| Crystal | Space group | System | Theory | Remark | Result |
|---|---|---|---|---|---|
| amorphous Ta43Si31La26 oxide | - | - | ML-r²SCAN+rVV10 | a learned potential made the glass | ΔE_form -3.2 eV per atom |
| TiPt2Zn3 | C2/m | Ti and Pt on each other's sites, charge: 0 | ML-r²SCAN | - | E_f (close antisite pair) 1.2 eV |